Compound & Space group & Case & Method & Remark & Result \\
\hline
SbSe$_{2}$ & C2/m, no. 12 & - & ML-r2SCAN and r2SCAN+rVV10 & - & static k value 84 \\
MgMn$_{5}$ & Cmmm, no. 65 & (110) facet & ML-DFT (r2SCAN) & - & surface energy per unit area 1.6 J/m2 \\
SrCuF4 & I4/mcm & neutral Cu vacancy, Cu-rich & ML-DFT (r2SCAN) & - & defect formation energy 4.9 eV \\
AcAl$_{2}$Cd$_{2}$ & I4/mmm, no. 139 & - & ML-DFT (r2SCAN) & - & modulus of elasticity in shear 42 GPa \\
BeCl$_{4}$Se$_{4}$Zn$_{5}$ & P222, no. 16 & - & ML-hybrid DFT (HSE06) & - & enthalpy of formation -1.0 eV/atom \\
H$_{4}$P$_{2}$Sr$_{3}$ & C2/m, no. 12 & - & ML-hybrid DFT (HSE06) & - & predicted electronic band gap 1.8 eV \\
C$_{3}$Ca$_{2}$ & Pa-3, no. 205 & - & ML-HSE06+D3 & - & predicted electronic band gap 2.6 eV \\
LaRu2 on 3C-SiC(001) & - & - & ML-r2SCAN with HSE06 band edges & this method failed a lab check & electron barrier height 0.5 eV \\
ZrIr$_{2}$–Si (111) interface, with Ga segregation & - & - & ML-DFT (r2SCAN) & - & interfacial energy 0.0 J/m2 \\
CaBe3SnN4 & I41/a & Fe on Ca's site & ML-r2SCAN with HSE06 band edges & further charges may be stable & donor level (0/+) above E$_{v}$ 1.3 eV \\
GaN channel with an a-Sn$_{0.9}$Zr$_{0.1}$O$_{2}$ dielectric & - & - & ML-r2SCAN with hybrid band edges & a learned potential made the glass; this method failed a lab check & conduction-band edge of the insulator above that of the semiconductor -1.0 eV \\
LiSbF6 & R-3 & interstitial Li & ML-hybrid DFT (HSE06) & further charges may be stable & donor level (0/+) above E$_{v}$ 6.6 eV \\
NaSbO3/BiLuO3 on BaSnO3(001) & - & - & an ML model of a dielectric-dependent hybrid+SOC & this method failed a lab check & valence-band edge of the first layer above that of the second layer -1.3 eV \\
AsO$_{7}$Se & P-1, no. 2 & - & ML-r2SCAN+rVV10 & - & bulk modulus 32 GPa \\
Cu2Pd5Nd & Pm & - & ML-DFT-PBEsol & - & bulk resistivity at room temperature 14 μΩ·cm \\
P42/mnm GeO2(110) on Pnma Na2S5(011) & - & - & ML-r2SCAN+rVV10 with HSE06 band edges & - & valence-band edge of the film above that of the substrate -2.9 eV \\